Calculated results with some random noise added

The W–vacancy complex ($\mathrm{W_{Hf}}$–$\mathrm{V_{O}}$) in baddeleyite-type hafnia was studied in approximate DFT-HSE06, where its E$_{bind}$ for ($\mathrm{W_{Hf}}$-$\mathrm{V_{O}}$)[+3] formed from $\mathrm{W_{Hf}}$[+1] + $\mathrm{V_{O}}$[+2] (positive if bound) equals -0.29 eV.
Within approximate DFT-HSE06, the Fe–N complex ($\mathrm{Fe_{Ga}}$–$\mathrm{N_{i}}$) in gallium(III) nitride is found to have an E$_{bind}$ for ($\mathrm{Fe_{Ga}}$-$\mathrm{N_{i}}$)[-1] formed from $\mathrm{Fe_{Ga}}$[0] + $\mathrm{N_{i}}$[-1] (positive if bound) of 1.21 eV.
The Y–Zr complex ($\mathrm{Y_{Al}}$–$\mathrm{Zr_{Al}}$) in corundum (aluminum oxide) was studied in approximate DFT-HSE06, where its E$_{bind}$ for neutral defects (positive if bound) equals 0.61 eV.
Be on Ga's site next to Zn on Ga's site in β-Ga2O3 (space group C2/m) was studied in approximate DFT-HSE06, where its E$_{bind}$ for ($\mathrm{Be_{Ga}}$-$\mathrm{Zn_{Ga}}$)[-1] formed from $\mathrm{Be_{Ga}}$[0] + $\mathrm{Zn_{Ga}}$[-1] (positive if bound) equals 0.22 eV.
The As–C complex ($\mathrm{As_{Si}}$–$\mathrm{C_{i}}$) in silicon was studied in approximate DFT-HSE06, where its E$_{bind}$ for ($\mathrm{As_{Si}}$-$\mathrm{C_{i}}$)[+1] formed from $\mathrm{As_{Si}}$[+1] + $\mathrm{C_{i}}$[0] (positive if bound) equals 0.25 eV.
The Li–Ti complex ($\mathrm{Li_{Al}}$–$\mathrm{Ti_{Al}}$) in aluminum nitride was studied in approximate DFT-HSE06, where its E$_{bind}$ for neutral defects (positive if bound) equals 3.16 eV.
Within approximate DFT-HSE06, Ge on Zr's site next to Si on Zr's site in monoclinic ZrO2 (space group P21/c) (remark: some electrons of Si_Zr(-2) may be the host's own) is found to have an E$_{bind}$ for n-type limit, E$_{F}$ = E$_{c}$ (positive if bound) of -0.13 eV.
Hf on Y's site next to interstitial O in cubic Y2O3 (space group Ia-3) was studied in approximate DFT-HSE06, where its E$_{bind}$ for ($\mathrm{Hf_{Y}}$-$\mathrm{O_{i}}$)[-2] formed from $\mathrm{Hf_{Y}}$[0] + $\mathrm{O_{i}}$[-2] (positive if bound) equals 0.52 eV.
Within approximate DFT-HSE06, the In–N complex ($\mathrm{In_{Ge}}$–$\mathrm{N_{Ge}}$) in germanium is found to have an E$_{bind}$ for ($\mathrm{In_{Ge}}$-$\mathrm{N_{Ge}}$)[-1] formed from $\mathrm{In_{Ge}}$[-1] + $\mathrm{N_{Ge}}$[0] (positive if bound) of 0.95 eV.
Within approximate DFT-HSE06, the B–O complex ($\mathrm{B_{Si}}$–$\mathrm{O_{C}}$) in 4H-silicon carbide is found to have an E$_{bind}$ for n-type limit, E$_{F}$ = E$_{c}$ (positive if bound) of 1.05 eV.
The Be–vacancy complex ($\mathrm{Be_{Ga}}$–$\mathrm{V_{Ga}}$) in CuAu-type GaInAs$_{2}$ (ordered alloy phase) was studied in approximate DFT-HSE06 (remark: Be_Ga–v_Ga(0) can rearrange into a lower defect; the host may rearrange around Be_Ga–v_Ga(0); Be_Ga–v_Ga can rearrange into a lower defect; v_Ga can rearrange into a lower defect), where its E$_{bind}$ for p-type limit, E$_{F}$ = E$_{v}$ (positive if bound) equals 0.1 eV.
Within approximate DFT-HSE06, F on O's site next to a vacancy of Si in alpha-quartz SiO2 (space group P3221) (remark: F_O–v_Si(-3) may not be converged) is found to have a (-2/-3) CTL above the VBM of 4.97 eV.
Interstitial Pt diffusion in cubic boron nitride (space group F$\bar{4}$3m) (zinc-blende, q = 0) was studied in approximate DFT-r2SCAN, where its energy barrier for three-dimensional migration equals 3.92 eV.
The vacancy–vacancy complex ($\mathrm{V_{O}}$–$\mathrm{V_{Zr}}$) in zircon-type ZrSiO$_{4}$ was studied in approximate DFT-HSE06 (remark: the host may rearrange around v_O–v_Zr(+3); v_O–v_Zr(+3) may not be converged; the host may rearrange around v_O–v_Zr(+2); v_O–v_Zr(+2) may not be converged), where its (+3/+2) CTL above the VBM equals 0.16 eV.
The Sb–Zn complex ($\mathrm{Sb_{Sn}}$–$\mathrm{Zn_{Sn}}$) in rutile stannic oxide was studied in approximate DFT-HSE06, where its acceptor ionization energy (0/-1) equals 1.39 eV.